Approximate values from a learned model for real and hypothetical materials.

We ran ML-r2SCAN+U on Li5AsO(PO4)2 (Ibam) and found that its electron effective mass is 1.02 electron masses.
We ran ML-r2SCAN+rVV10 on Ba2CdAg3Bi3Te9 (Pm) and found that its electron effective mass is 0.245 electron masses.
When NaLiSn2N2 (Pm) is calculated with ML-r2SCAN+rVV10, the electron effective mass is 0.40 electron masses.
We ran ML-r²SCAN on Ca3Mg3Si2P8 (P31c) and found that its electron effective mass is 0.52 electron masses.
We ran ML-r²SCAN on Mg3Sc5N7 (R3m) and found that its electron effective mass is 0.59 electron masses.
We ran ML-r²SCAN on NaPC2 (P4/mmm) and found that its electron effective mass is 0.46 electron masses.
When CuNi4H4PtO9 (P2_1) is calculated with ML-r2SCAN+U, the electron effective mass is 11.6 electron masses.
When Na2LiBe2H7 (P-42_1m) is calculated with ML-r²SCAN, the electron effective mass is 0.81 electron masses.
We ran ML-r²SCAN on CaLu2O4 (Fd-3m) and found that its electron effective mass is 0.44 electron masses.
We ran ML-r²SCAN on Ba4CuReSiTcN8 (I4mm) and found that its electron effective mass is 1.86 electron masses.
We ran ML-r2SCAN+rVV10 on CuH32C24O6 (R32) and found that its electron effective mass is 26.0 electron masses.
We ran ML-r2SCAN+rVV10 on C16H10F4I2Cs6O2 (P-1) and found that its electron effective mass is 3.8 electron masses.